Estimates, from a fitted model

ML-estimated index n:
Rb2TeO4: 1.61
Sr0.824Ca0.206Ba0.84Mg0.115Sc0.015C2O6: 1.67
TlCaSrF7 (P2/c): 1.52
Ca0.4La1.25Ba0.81Sr0.54Cu3O7.1: 2.38
AsSCl3: 1.94
PbIrV (P63/mmc): 5.08
RbInTi2O6: 2.11
Bi2RbSbO6: 2.14